ML estimates for known or invented materials.

According to ML-r2SCAN+rVV10, Rb2LiRuCl6 (P-3m1) has a hole effective mass along the c axis of 8 m₀.